{"formula": "calcium gold aluminum silicide Ca2Au2Al6Si3", "sg": "I4mm", "xc": "ML-DFT (PBEsol)", "predicted band gap [eV]": 0.0}
{"formula": "glassy As–Sb (51 at.% As and 49 at.% Sb)", "xc": "ML-r2SCAN with HSE06's shift", "remark": "a learned potential made the glass; this method failed a lab check", "predicted Eg (Tauc) [eV]": 0.5}
{"formula": "NbNiPt2", "sg": "Pmmn", "xc": "ML-DFT (r2SCAN)", "formation enthalpy [eV/atom]": -0.6}
{"formula": "Ir(100)/arsenene monolayer", "xc": "ML-r2SCAN+rVV10 with HSE06 band edges", "remark": "this method failed a lab check", "Ec − EF at the interface [eV]": 1.0}
{"formula": "glassy GaZnLaTiOx (Ga:Zn:La:Ti = 41:32:23:4)", "xc": "ML-r2SCAN with HSE06's shift", "remark": "a learned potential made the glass; this method failed a lab check", "predicted Eg (Tauc) [eV]": 3.8}
{"formula": "Ce-Zn-In compound CeZnIn", "sg": "P63/mmc", "case": "(0001) facet", "xc": "ML-DFT (r2SCAN)", "Ead of O using r²SCAN [eV]": -3.0}
{"formula": "La-Cu-Zn compound La3Cu4Zn2", "sg": "C2/m", "case": "(001) facet", "xc": "ML-DFT (r2SCAN)", "E_vac − EF [eV]": 2.9}
{"formula": "Mg8Ga2SnGe2Mo4", "sg": "P-4", "xc": "ML-DFT (PBEsol)", "rigidity modulus [GPa]": 47}